Machine-learning estimates, not calculations

Calculations on a film of B2 YbIn (110) on orthorhombic SiSe2 (110) with ML-r2SCAN+rVV10 (remark: this method failed a lab check: work of separation) yield a work of interfacial separation of 0.67 J m⁻².
With ML-r2SCAN+rVV10, we obtain for Pm-3m TmTl(111) on I-42m V3S(101) a work of interfacial separation of 2.63 J m⁻².
Calculations on a film of cubic perovskite RbCaF3 (100) on orthorhombic GeAsSe (001) with ML-r2SCAN+rVV10 yield a work of interfacial separation of 0.24 J m⁻².
Calculations on P63/mmc Ru(10-10) on Cmcm SrSn(010) with ML-r2SCAN+rVV10 yield a work of interfacial separation of 2.15 J m⁻².
Calculations on a film of orthorhombic CaBr2 (010) on monoclinic HfO2 (11-1) with ML-r2SCAN+rVV10 yield a work of interfacial separation of 0.73 J m⁻².
Calculations on a film of monoclinic Cu6Sn5 (100) on cubic Y2Ti2O7 (110) with ML-r2SCAN+rVV10 (remark: this method failed a lab check: work of separation) yield a work of interfacial separation of 0.72 J m⁻².
Calculations on a film of hexagonal YSi2 (11-20) on tetragonal TbPO4 (100) with ML-r2SCAN+rVV10 (remark: this method failed a lab check: work of separation) yield a work of interfacial separation of 0.69 J m⁻².
With ML-r2SCAN+rVV10, we obtain for Rh(001) on Al-ended Ti3AlC2(0001) (312 MAX structure) (remark: this method has passed no lab check, and failed one on pairs that react) a work of separation (WoS) of 5.59 J m⁻².
Calculations on a film of cubic MgAu (100) on monoclinic TaSb2 (20-1) with ML-r2SCAN+rVV10 yield a work of interfacial separation of 1.72 J m⁻².
With ML-r2SCAN+rVV10, we obtain for a film of hexagonal ZrB2 (0001) on cubic V3Si (111) a work of interfacial separation of 5.86 J m⁻².
Calculations on Ti(0001) on BaWO4(001) (scheelite structure) with ML-r2SCAN+rVV10 (remark: this method failed a lab check: a work of adhesion's change between two substrates) yield a work of separation (WoS) of 2.08 J m⁻².
With ML-r2SCAN+rVV10, we obtain for a film of cubic CoSi (100) on orthorhombic Zr3AlN (001) a work of interfacial separation of 3.55 J m⁻².